Machine-learning estimates, not calculations

When Cl on O's site next to In on Cu's site in Cu2O (Pn-3m) is calculated with surrogate HSE06, the association energy for Fermi energy at the valence band edge (positive means attraction) is -1.12 eV.

We ran estimated HSE06 on Ga on B's site next to Sc on B's site in h-BN (P63/mmc) (remark: shallow levels aren't counted) and found that its (0/+) level relative to the valence band maximum is 0.64 eV.

We ran ML-predicted HSE06 on rhenium substituting for aluminum paired with a nitrogen self-interstitial (Re(Al)–Nᵢ) in w-aluminum nitride and found that its association energy for neutral defects (positive means attraction) is 2.89 eV.

We ran ML-predicted HSE06 on I on O's site next to interstitial F in ceria (CeO2) (Fm-3m) and found that its association energy for neutral defects (positive means attraction) is 3.16 eV.

We ran ML-estimated HSE06 on copper substituting for magnesium paired with a cobalt interstitial defect (Cu(Mg)–Coᵢ) in periclase (magnesium oxide) and found that its association energy for neutral defects (positive means attraction) is 2.93 eV.

We ran ML-predicted HSE06 on C on N's site next to K on Si's site in β-Si3N4 (P63/m) and found that its association energy for (C(N)-K(Si))[3+] from C(N)[+] + K(Si)[+] + h⁺ (positive means attraction) is 2.6 eV.

When tin hopping between interstitial positions in zinc blende cadmium telluride (q = +1) is calculated with surrogate HSE06, the migration barrier is 0.83 eV.

When Cd on In's site next to interstitial Li in bixbyite In2O3 (Ia-3) is calculated with estimated HSE06, the association energy for Fermi level at the host's own trapped hole's level (positive means attraction) is -0.08 eV.

We ran ML-estimated HSE06 on tantalum substituting for molybdenum paired with an iron interstitial defect (Ta(Mo)–Feᵢ) in 2H-molybdenum disulfide and found that its association energy for neutral defects (positive means attraction) is 1.8 eV.

We ran ML-predicted HSE06 on sodium substituting for silicon paired with scandium substituting for silicon (NaSi–ScSi) in 4H-silicon carbide (remark: shallow levels aren't counted) and found that its donor ionization energy (0/+) is 2.94 eV.

When aluminum substituting for zinc paired with a nickel interstitial defect (Al(Zn)–Niᵢ) in wurtzite zinc oxide is calculated with estimated HSE06, the association energy for neutral defects (positive means attraction) is -0.07 eV.

When lithium substituting for gallium paired with yttrium substituting for gallium (LiGa–YGa) in wurtzite gallium nitride is calculated with ML-estimated HSE06, the association energy for (Li(Ga)-Y(Ga))[0] from Li(Ga)[0] + Y(Ga)[0] (positive means attraction) is 0.35 eV.

When Be on Zr's site next to Fe on Zr's site in monoclinic ZrO2 (P21/c) is calculated with ML-predicted HSE06, the association energy for (Be(Zr)-Fe(Zr))[0] from Be(Zr)[0] + Fe(Zr)[0] (positive means attraction) is 0.8 eV.

We ran surrogate HSE06 on Se on As's site next to a vacancy of As in zinc-blende GaAs (F-43m) (remark: shallow levels aren't counted) and found that its (0/2+) level relative to the valence band maximum is 0.48 eV.

When zirconium hopping between interstitial positions in zinc blende gallium antimonide (q = +2) is calculated with estimated r2SCAN, the migration barrier is 1.52 eV.

We ran surrogate HSE06 on fluorine substituting for oxygen paired with tantalum substituting for lanthanum (FO–TaLa) in A-type lanthanum oxide (remark: shallow levels aren't counted) and found that its (3-/-) level relative to the valence band maximum is 5.07 eV.